{"formula": "YCd2Sc3Te8", "sg": "P-43n", "xc": "ML-r2SCAN+rVV10", "mean lattice thermal conductivity with one isotope of each element at 300 K by the Boltzmann equation in r2SCAN [W/(m K)]": 1.67}
{"formula": "TiMo3Se2S6", "sg": "P-6m2", "case": "at 300 K", "xc": "ML-r2SCAN+rVV10", "isotopically pure lattice thermal conductivity [W/(m K)]": 50}
{"formula": "CdZnNi2F8", "sg": "Pnna", "case": "at T = 300 K", "xc": "ML-r2SCAN+U", "isotopically pure lattice thermal conductivity [W/(m K)]": 3.9}
{"formula": "KTiTaO5", "sg": "Pnma", "case": "temperature: 300", "xc": "ML-r2SCAN", "mean lattice thermal conductivity with one isotope of each element at 300 K by the Boltzmann equation in r2SCAN [W/(m K)]": 2.61}
{"formula": "Sr2Ge2Se5", "sg": "Pnma", "case": "at T = 300 K", "xc": "ML-r2SCAN+rVV10", "isotopically pure lattice thermal conductivity [W/(m K)]": 1.30}
{"formula": "BaBiON", "sg": "Pca21", "xc": "ML-r2SCAN", "mean lattice thermal conductivity with one isotope of each element at 300 K by the Boltzmann equation in r2SCAN [W/(m K)]": 2.13}
{"formula": "Ca2Cr2Mo10O29", "sg": "P-1", "case": "at T = 300 K", "xc": "ML-r2SCAN+U", "isotopically pure lattice thermal conductivity [W/(m K)]": 4.5}
{"formula": "CaZn6HgO8", "sg": "Cmcm", "case": "at T = 300 K", "xc": "ML-r2SCAN", "isotopically pure lattice thermal conductivity [W/(m K)]": 5.8}
{"formula": "CaMg2As2", "sg": "Immm", "case": "at 300 K", "xc": "ML-r2SCAN", "isotopically pure lattice thermal conductivity [W/(m K)]": 5.3}
{"formula": "Zn2PdF8", "sg": "C2/m", "case": "at T = 300 K", "xc": "ML-r2SCAN", "isotopically pure lattice thermal conductivity [W/(m K)]": 3.06}
{"formula": "Sr7LiH15", "sg": "Pnma", "case": "at T = 300 K", "xc": "ML-r2SCAN", "isotopically pure lattice thermal conductivity [W/(m K)]": 4.5}
{"formula": "RbMnTaO4", "sg": "Cmcm", "case": "at T = 300 K", "xc": "ML-r2SCAN+U", "isotopically pure lattice thermal conductivity [W/(m K)]": 2.26}
{"formula": "Sr2CdAs2", "sg": "Cmc21", "xc": "ML-r2SCAN+rVV10", "mean lattice thermal conductivity with one isotope of each element at 300 K by the Boltzmann equation in r2SCAN [W/(m K)]": 1.90}
{"formula": "Mg2ZnSe2S", "sg": "Cmc21", "case": "at T = 300 K", "xc": "ML-r2SCAN+rVV10", "isotopically pure lattice thermal conductivity [W/(m K)]": 10.9}
{"formula": "Sr2SiTe2Se2", "sg": "P21/m", "case": "at T = 300 K", "xc": "ML-r2SCAN+rVV10", "isotopically pure lattice thermal conductivity [W/(m K)]": 0.71}
{"formula": "tristrontium diarsenide", "sg": "R-3", "case": "at T = 300 K", "xc": "ML-r2SCAN+rVV10", "isotopically pure lattice thermal conductivity [W/(m K)]": 1.68}
{"formula": "CaNb4O11", "sg": "P6322", "case": "at T = 300 K", "xc": "ML-r2SCAN", "isotopically pure lattice thermal conductivity [W/(m K)]": 1.88}
{"formula": "CdZnSeS", "sg": "R3m", "xc": "ML-r2SCAN+rVV10", "mean lattice thermal conductivity with one isotope of each element at 300 K by the Boltzmann equation in r2SCAN [W/(m K)]": 8.2}
{"formula": "K4SnO3", "sg": "Pbca", "case": "temperature: 300", "xc": "ML-r2SCAN", "mean lattice thermal conductivity with one isotope of each element at 300 K by the Boltzmann equation in r2SCAN [W/(m K)]": 0.88}
{"formula": "Mn3TiO8", "sg": "Pm", "case": "temperature: 300", "xc": "ML-r2SCAN", "mean lattice thermal conductivity with one isotope of each element at 300 K by the Boltzmann equation in r2SCAN [W/(m K)]": 26.0}
{"formula": "Cs2LiScCl6", "sg": "R-3m", "case": "at 300 K", "xc": "ML-r2SCAN+rVV10", "isotopically pure lattice thermal conductivity [W/(m K)]": 0.71}
{"formula": "ordered ZnAs0.5Sb1.5", "sg": "P41", "case": "temperature: 300", "xc": "ML-r2SCAN+rVV10", "mean lattice thermal conductivity with one isotope of each element at 300 K by the Boltzmann equation in r2SCAN [W/(m K)]": 9.3}
{"formula": "double perovskite Ca2LuTaO6", "case": "at T = 300 K", "xc": "ML-r2SCAN", "isotopically pure lattice thermal conductivity [W/(m K)]": 3.5}
{"formula": "MgAl2GeAs4", "sg": "I-42m", "case": "at T = 300 K", "xc": "ML-r2SCAN+rVV10", "isotopically pure lattice thermal conductivity [W/(m K)]": 28.7}